Machine-learning estimates, not calculations

| Crystal | Symmetry | Case | Functional | Remark | Result |
|---|---|---|---|---|---|
| 3C-silicon carbide | - | pair made of As replacing C and Ge replacing Si (AsC–GeSi) | ML-predicted hybrid DFT (HSE06) | - | binding energy (positive if they attract) (Fermi level at the valence band's top) -0.1 eV |
| Ge | Fd-3m | Ga migration by the interstitial mechanism, diamond-cubic, charge +3 | estimated DFT (r2SCAN) | - | migration barrier 0.81 eV |
| ordered Hf0.5Zr0.5O2 | Pc | pair made of Ca replacing Hf and F replacing O (CaHf–FO), alloy with ordered site occupancy | ML-hybrid DFT (HSE06) | - | binding energy (positive if they attract) (between neutral defects) 4.53 eV |
| indium phosphide | - | Hf_i diffusion, 1+ charge state | ML-estimated hybrid DFT (HSE06) | - | migration barrier 1.56 eV |
| hafnon (hafnium silicate) | - | pair made of In replacing Hf and La replacing Hf (InHf–LaHf) | ML-hybrid DFT (HSE06) | - | binding energy (positive if they attract) (between neutral defects) 0.38 eV |
| zinc-blende GaAs | F-43m | Te on As's site next to Y on Ga's site | surrogate hybrid DFT (HSE06) | - | binding energy (positive if they attract) (between neutral defects) 0.05 eV |
| silicon | - | pair made of a Ca substitutional and a P substitutional (CaSi–PSi) | estimated hybrid DFT (HSE06) | shallow levels aren't counted | transition level above valence band (0/-1) 0.54 eV |
| m-zirconium dioxide | - | pair made of Ag replacing Zr and Nb replacing Zr (AgZr–NbZr) | ML-predicted hybrid DFT (HSE06) | - | binding energy (positive if they attract) (Ag_Zr(-2) + Nb_Zr(+1) → Ag_Zr–Nb_Zr(-1)) 0.62 eV |
| theta-aluminum oxide | - | pair made of Mg replacing Al and the Co interstitial (Mg_Al–Co_i) | ML-hybrid DFT (HSE06) | shallow levels aren't counted | transition level above valence band (+1/0) 3.02 eV |
| orthorhombic disilicon dinitride oxide | - | Bi_i diffusion, 1+ charge state | ML-predicted DFT (r2SCAN) | - | migration barrier 0.92 eV |
| IGZO | P2/m | pair made of Re replacing Ga and Sn replacing Zn (ReGa–SnZn), alloy with ordered site occupancy | estimated hybrid DFT (HSE06) | - | binding energy (positive if they attract) (Re_Ga(+3) + Sn_Zn(+2) → Re_Ga–Sn_Zn(+5)) -1.72 eV |
| α-quartz germania | - | C_i diffusion, neutral charge state | ML-hybrid DFT (HSE06) | - | migration barrier 2.2 eV |
| rhombohedral LAO | - | pair made of K replacing La and Mo replacing Al (KLa–MoAl) | ML-hybrid DFT (HSE06) | - | binding energy (positive if they attract) (Fermi level at the conduction band's bottom) -0.17 eV |
| ZrSiO4 | I41/amd | As on O's site next to interstitial N | ML-predicted hybrid DFT (HSE06) | shallow levels aren't counted | transition level above valence band (+7/+6) 0.2 eV |
| wurtzite AlN | P63mc | Ga on Al's site next to Sr on Al's site | ML-predicted hybrid DFT (HSE06) | - | binding energy (positive if they attract) (Fermi level at the valence band's top) 0.05 eV |
| ordered zincblende Si0.5Ge0.5 | - | Al_i diffusion, 3+ charge state | surrogate DFT (r2SCAN) | - | migration barrier 0.92 eV |
| monoclinic hafnia | P21/c | pair made of Br replacing O and C replacing O (BrO–CO) | ML-predicted hybrid DFT (HSE06) | shallow levels aren't counted | transition level above valence band (-1/-3) 5.59 eV |
| tetragonal STO | - | pair made of Na replacing Sr and Zr replacing Sr (NaSr–ZrSr) | estimated hybrid DFT (HSE06) | shallow levels aren't counted | transition level above valence band (+1/0) 3.26 eV |
| rutile (titanium dioxide) | - | pair made of a Ti vacancy defect and an O self-interstitial (Vac_Ti–O_i) | surrogate hybrid DFT (HSE06) | shallow levels aren't counted | transition level above valence band (+2/+1) 0.67 eV |
| monoclinic gallium(III) oxide | - | pair made of Zn replacing Ga and an O self-interstitial (Zn_Ga–O_i) | ML-hybrid DFT (HSE06) | shallow levels aren't counted | transition level above valence band (+2/+1) 0.46 eV |
| aluminum arsenide | - | pair made of an As vacancy defect and the H interstitial (Vac_As–H_i) | ML-hybrid DFT (HSE06) | shallow levels aren't counted | transition level above valence band (0/-1) 1.75 eV |
| hexagonal boron nitride | - | pair made of Li replacing B and a N vacancy defect (LiB–VN) | ML-estimated hybrid DFT (HSE06) | shallow levels aren't counted | transition level above valence band (+1/0) 0.97 eV |
| 2H-MoS2 | P63/mmc | Mg on Mo's site next to S on Mo's site | ML-hybrid DFT (HSE06) | shallow levels aren't counted | transition level above valence band (0/-1) 0.43 eV |
| 2H-tungsten diselenide | - | pair made of Zr replacing W and the Li interstitial (Zr_W–Li_i) | ML-estimated hybrid DFT (HSE06) | - | binding energy (positive if they attract) (Zr_W(-1) + Li_i(+1) → Zr_W–Li_i(0)) 0.51 eV |
| zinc oxide | - | pair made of the Co interstitial and the Li interstitial (Co_i–Li_i) | ML-hybrid DFT (HSE06) | shallow levels aren't counted | transition level above valence band (+3/+2) 0.8 eV |
| Cu2O | Pn-3m | Be on Cu's site next to Hf on Cu's site | surrogate hybrid DFT (HSE06) | - | binding energy (positive if they attract) (Be_Cu(+1) + Hf_Cu(+1) → Be_Cu–Hf_Cu(+2)) -0.23 eV |
| c-indium(III) oxide | - | pair made of Ca replacing In and Ge replacing In (CaIn–GeIn) | estimated hybrid DFT (HSE06) | - | binding energy (positive if they attract) (between neutral defects) 2.54 eV |
| α-quartz SiO2 | P3221 | Ag on Si's site next to Ge on Si's site | ML-hybrid DFT (HSE06) | - | binding energy (positive if they attract) (Ag_Si(0) + Ge_Si(0) → Ag_Si–Ge_Si(0)) 0.28 eV |
| gallium nitride | - | pair made of Hf replacing Ga and Y replacing Ga (HfGa–YGa) | surrogate hybrid DFT (HSE06) | - | binding energy (positive if they attract) (Hf_Ga(+1) + Y_Ga(0) → Hf_Ga–Y_Ga(+1)) 0.07 eV |
| rutile SnO2 | P42/mnm | Ag on Sn's site next to La on Sn's site | surrogate hybrid DFT (HSE06) | shallow levels aren't counted | transition level below conduction band (+1/0) 2.42 eV |
| CuAu-I ordered In0.5Ga0.5As | - | pair made of Ge replacing In and Sb replacing Ga (GeIn–SbGa), alloy with ordered site occupancy | surrogate hybrid DFT (HSE06) | shallow levels aren't counted | transition level above valence band (+3/+1) 0.57 eV |
| gallium phosphide | - | pair made of C replacing P and S replacing P (CP–SP) | ML-predicted hybrid DFT (HSE06) | - | binding energy (positive if they attract) (C_P(-1) + S_P(+1) → C_P–S_P(0)) 0.38 eV |